Surrogate-model predictions

[ML-estimated r²SCAN+rVV10] rhombohedral AlF₃(01-12) grown on orthorhombic perovskite NdScO₃(001): work of separation (WoS) = 1.26 J m-2
[ML-estimated r²SCAN+rVV10] α-Ti₃SiC₂(10-12) grown on body-centered cubic Mo(110): work of separation (WoS) = 4.62 J m-2
[ML-estimated r²SCAN+rVV10] K(110) on TiAl-terminated Ti₃AlC(111) (remark: this method has passed no lab check, and failed one on pairs that react): interfacial cleavage energy = 0.95 J m-2
[ML-estimated r²SCAN+rVV10] NaCl-type LaBi(100) grown on trigonal SrMg₂Bi₂(10-11) (remark: this method failed a lab check: work of separation): work of separation (WoS) = 0.85 J m-2
[ML-estimated r²SCAN+rVV10] Au(001) on Si-terminated Mo₃Si(110) (remark: this method has passed no lab check, and failed one on pairs that react): interfacial cleavage energy = 2.62 J m-2
[ML-estimated r²SCAN+rVV10] Fm-3m Ir2P(111) on F-43m ZnS(111)A (remark: this method failed a lab check: work of separation): work of separation (WoS) = 1.59 J m-2
[ML-estimated r²SCAN+rVV10] Pm-3m TiRe(110) on I4/mmm CsAuCl3(112) (remark: this method failed a lab check: work of separation): work of separation (WoS) = 2.66 J m-2
[ML-estimated r²SCAN+rVV10] P-3m1 MgI2(0001) on Fm-3m Rb2O(111): work of separation (WoS) = 0.22 J m-2
[ML-estimated r²SCAN+rVV10] tetragonal WO₃(001) grown on cubic RbCl(100): work of separation (WoS) = 0.16 J m-2
[ML-estimated r²SCAN+rVV10] face-centered cubic Pb(100) grown on tetragonal TaO₂(110): work of separation (WoS) = 0.76 J m-2
[ML-estimated r²SCAN+rVV10] cubic ZrB₁₂(100) grown on fcc Cu(111): work of separation (WoS) = 3.01 J m-2
[ML-estimated r²SCAN+rVV10] kesterite-type Cu₂ZnSnS₄(100) grown on tetragonal Si₃Ge(110) [diamond structure (100)]: work of separation (WoS) = 1.32 J m-2
[ML-estimated r²SCAN+rVV10] Pm-3m TiIr3(100) on Pm-3m ZrIr3(100): work of separation (WoS) = 7.53 J m-2
[ML-estimated r²SCAN+rVV10] NaCl-type TbTe(100) grown on cubic LaCd(100): work of separation (WoS) = 1.31 J m-2
[ML-estimated r²SCAN+rVV10] orthorhombic Sc₂S₃(001) grown on cubic Si(100): work of separation (WoS) = 0.89 J m-2
[ML-estimated r²SCAN+rVV10] cubic Laves phase YRh₂(111) grown on trigonal HfTe₂(0001): work of separation (WoS) = 1.65 J m-2